Surrogate-model predictions for possibly hypothetical materials (not simulated directly)

InFe16SiNi2Au2 (space group Pnma), (101) facet by ML-r²SCAN → work function 4.30 eV
CaNd2Mg2Si3O12 (space group I41/acd) by ML-r²SCAN (remark: 4f levels left out) → estimated Eg 4.92 eV
Ce3Al11 (space group Immm), (031) facet by ML-r²SCAN → surface formation energy 1.14 J/m^2
InOF (space group F-43m), (100) facet, from the bulk band edges by ML-HSE06 → ionization potential 8.83 eV